Estimates for ideal, clean interfaces

crystal; theory; remark; work of separation [J/m²]
tetragonal TiAl3(101) on tetragonal Mn2Au(001); ML-estimated r²SCAN+rVV10; -; 3.3
cubic MgAl2O4(100) on tetragonal CaHI(001); ML-estimated r²SCAN+rVV10; -; 0.4
orthorhombic HfGe2(010) on cubic NaH(100); ML-estimated r²SCAN+rVV10; this method failed a lab check: work of separation; 0.9
tetragonal NbAs(103) on tetragonal MnIr(110); ML-estimated r²SCAN+rVV10; -; 3.2
orthorhombic WP2(021) on hexagonal Zr(0001); ML-estimated r²SCAN+rVV10; -; 4.4
hexagonal C(0001) on orthorhombic Nb5B6(010); ML-estimated r²SCAN+rVV10; -; 1.6
hexagonal Ti(10-11) on tetragonal IrO2(101); ML-estimated r²SCAN+rVV10; -; 6.7
P42/mnm RuO2(110) on P213 PdGa(100); ML-estimated r²SCAN+rVV10; -; 1.7
Imm2 Cu2GeTe3(101) on R-3m Bi2Se3(0001); ML-estimated r²SCAN+rVV10; this method failed a lab check: work of separation; 0.4
tetragonal Ta2B(211) on cubic TiRe(100); ML-estimated r²SCAN+rVV10; -; 5.9
cubic ScRh3(111) on cubic ErAuSn(110); ML-estimated r²SCAN+rVV10; this method failed a lab check: work of separation; 3.3
cubic Ti3AlC(100) on hexagonal Ru(10-10); ML-estimated r²SCAN+rVV10; -; 4.9